# Predictions of a model fitted to DFT for possibly hypothetical materials (not calculations)

## K$_2$TiSeS$_2$ (110) (Cmcm), from the bulk band edges
ML-r2SCAN+rVV10 results
ionization potential: 4.32 eV

## HgRhF$_5$ (110) (C2/c), from the bulk band edges
ML-DFT-r2SCAN results
ionization potential: 7.48 eV

## LaBeB$_5$O$_{10}$ (100) (P2$_1$/c), from the bulk band edges
ML-DFT-HSE06 results
ionization potential: 8.04 eV

## Ni$_{17}$O$_{16}$ (11$\bar{2}$0) (R3m), from the bulk band edges
ML-DFT-r2SCAN results
ionization potential: 4.75 eV

## rubidium tetrachloroaurate (110) (C2/c), from the bulk band edges
ML-r2SCAN+rVV10 results
ionization potential: 6.97 eV

## melilite-type Ba$_2$MnSi$_2$O$_7$ (201), from the bulk band edges
ML-DFT-HSE06 results
ionization potential: 5.31 eV

## FeGa$_2$Se$_4$ (001) (P$\bar{4}$2m), from the bulk band edges
ML-DFT-HSE06 results
ionization potential: 6.52 eV

## CuCaFeF7 (Imma), (101) surface, from the bulk band edges
ML-DFT-HSE06 results
ionization potential: 8.85 eV

## lanthanum(III) tungstate (100) (P$\bar{4}$2$_1$m), from the bulk band edges
ML-DFT-r2SCAN results
ionization potential: 8.22 eV

## Ra$_6$Li$_3$HfF$_{14}$ (011) (P$\bar{1}$), from the bulk band edges
ML-DFT-HSE06 results
ionization potential: 2.33 eV

## Mg2Zn3Sn5As5N5 (Pna21), (010) surface, from the bulk band edges
ML-DFT-HSE06 results
ionization potential: 5.04 eV

## Cd$_4$TeSe$_3$ (11$\bar{2}$0) (R3m), from the bulk band edges
ML-r2SCAN+rVV10 results
ionization potential: 5.39 eV

## SnTiO$_4$ (110) (P2/c), from the bulk band edges
ML-DFT-r2SCAN results
ionization potential: 8.16 eV

## actinium oxybromide (001) (P4/nmm), from the bulk band edges
ML-DFT-r2SCAN results
ionization potential: 7.15 eV

## AgSnNiF$_6$ (001) (C2/c), from the bulk band edges
ML-r2SCAN+U results
ionization potential: 5.61 eV

## silicon ditelluride (102) (Pna2$_1$), from the bulk band edges
ML-r2SCAN+rVV10 results
ionization potential: 5.49 eV

## calcium pyrovanadate (110) (C2/m), from the bulk band edges
ML-DFT-HSE06 results
ionization potential: 7.99 eV

## In$_4$Sn$_2$Sb$_2$O$_{13}$ (102) (I4cm), from the bulk band edges
ML-DFT-r2SCAN results
ionization potential: 5.74 eV

## K$_3$Y$_2$SbTe$_6$ (131) (C2/m), from the bulk band edges
ML-DFT-HSE06 results
ionization potential: 4.89 eV

## Cr$_2$AgSnF$_{12}$ (201) (P1), from the bulk band edges
ML-DFT-r2SCAN results
ionization potential: 8.12 eV

## Pd(SeO$_4$)$_2$ (110) (C2/m), from the bulk band edges
ML-r2SCAN+rVV10 results
ionization potential: 8.92 eV

## copper(II) orthovanadate (010) (Cmcm), from the bulk band edges
ML-DFT-HSE06 results
ionization potential: 8.53 eV

## SrNi$_2$(NbO$_4$)$_2$ (001) (P$\bar{1}$), from the bulk band edges
ML-DFT-HSE06 results
ionization potential: 5.77 eV

## Cs$_2$ZnS$_2$ (010) (Ibam), from the bulk band edges
ML-DFT-HSE06 results
ionization potential: 3.84 eV

## Sr$_4$CaTe$_5$ (110) (I4/mmm), from the bulk band edges
ML-DFT-HSE06 results
ionization potential: 4.89 eV

## Y$_2$Cu$_2$Se$_5$ (010) (Pnma), from the bulk band edges
ML-DFT-HSE06 results
ionization potential: 5.73 eV

## CHLiN$_2$ (011) (P2$_1$2$_1$2$_1$), from the bulk band edges
ML-r2SCAN+rVV10 results
ionization potential: 5.93 eV

## CaTe3W4Se7 (P21/c), (001) surface, from the bulk band edges
ML-r2SCAN+rVV10 results
ionization potential: 4.14 eV

## calcium orthovanadate (110) (Cmce), from the bulk band edges
ML-DFT-HSE06 results
ionization potential: 7.54 eV

## CuWO4 (P-1), (101) surface, from the bulk band edges
ML-DFT-r2SCAN results
ionization potential: 7.22 eV

## InGaP$_2$ (100) (I$\bar{4}$2d), from the bulk band edges
ML-r2SCAN+rVV10 results
ionization potential: 5.35 eV

## GaGeTe (P63mc), (0001) surface, from the bulk band edges
ML-DFT-HSE06 results
ionization potential: 4.68 eV